Learned estimates of DFT results for materials that may not exist

We ran ML-r²SCAN on Ba₃UN₄ [P2/c] and found that its r2SCAN gap without SOC is 1.08 eV.
We ran ML-r²SCAN on Cs4KReO6 [C2/m] and found that its r2SCAN gap without SOC is 2.62 eV.
When CsLiAgCl₃ [Cmcm] is calculated with ML-r²SCAN, the r2SCAN gap without SOC is 3.52 eV.
When La₅AgS₈ [I4̄] is calculated with ML-r²SCAN, the r2SCAN gap without SOC is 1.96 eV.